Surrogate-model predictions

formula, functional, remark, interfacial work of separation [J/m²]
InSe(0001) [P6_3/mmc]/ZnSe(111)A stack, ML-r2SCAN+rVV10, -, 0.34
LaRh2(111)/Ca2Pt3O8(0001) stack, ML-r2SCAN+rVV10, this method failed a lab check: work of separation, 2.32